Predictions of a model fitted to DFT for possibly hypothetical materials

We ran an ML model of a dielectric-dependent hybrid with spin–orbit coupling on β-Al0.75Ga1.25O3/β-Al1.25In0.5Ga0.25O3 on β-Al1.25In0.5Ga0.25O3(−201) (remark: this method failed a lab check) and found that its conduction band offset of β-Al1.25In0.5Ga0.25O3 with respect to β-Al0.75Ga1.25O3 is 0.12 eV.
When Cu3Au(111) bonded to NaTaO3(010) is calculated with ML-r2SCAN+rVV10 with HSE06 band edges, the φBn is 0.69 eV.